Rough figures, taken from calculations and perturbed at random

{"formula": "beta-Ga2O3", "sg": "C2/m", "case": "Cl on O's site next to Zn on Ga's site", "xc": "approximate HSE06 hybrid DFT", "E_b for E_F = E_v + E_g/2 (> 0 is attractive) [eV]": 0.95}
{"formula": "baddeleyite-type hafnium oxide", "case": "nitrogen–indium defect pair (N_{O}–In_{Hf})", "xc": "approximate HSE06 hybrid DFT", "charge-state transition level (+/3+) referenced to the VBM [eV]": 1.24}
{"formula": "zinc-blende boron nitride", "case": "boron-vacancy-assisted migration of boron-site indium, 3- charge state", "xc": "approximate r2SCAN meta-GGA", "3D migration barrier [eV]": 3.51}
{"formula": "α-quartz silica", "case": "diffusion of interstitial hafnium, 4+ charge state", "xc": "approximate r2SCAN meta-GGA", "remark": "r2SCAN's barrier changed by +0.37 eV from the smaller supercell to the larger, so it may not be converged in the cell's size", "migration barrier along [0 0 1] [eV]": 1.68}
{"formula": "HfZrO4", "sg": "Pc", "case": "vacancy of O next to a vacancy of Zr, an ordered alloy", "xc": "approximate HSE06 hybrid DFT", "remark": "the host may rearrange around v_O–v_Zr(0); v_Zr can rearrange into a lower defect", "E_b for V_{O}^2+ + V_{Zr}^2- → (V_{O}-V_{Zr})^0 (> 0 is attractive) [eV]": 2.31}
{"formula": "4H-silicon carbide", "case": "hydrogen–vacancy defect pair (H_{i}–V_{C})", "xc": "approximate HSE06 hybrid DFT", "E_b for V_{C}^0 + H_{i}^- → (V_{C}-H_{i})^- (> 0 is attractive) [eV]": 1.81}
{"formula": "gallium nitride (GaN)", "case": "beryllium–zinc defect pair (Be_{i}–Zn_{Ga})", "xc": "approximate HSE06 hybrid DFT", "E_b for Zn_{Ga}^- + Be_{i}^2+ → (Zn_{Ga}-Be_{i})^+ (> 0 is attractive) [eV]": 1.45}
{"formula": "beta-silicon nitride", "case": "hydrogen–carbon defect pair (H_{i}–C_{Si})", "xc": "approximate HSE06 hybrid DFT", "charge-state transition level (3-/-) referenced to the VBM [eV]": 4.62}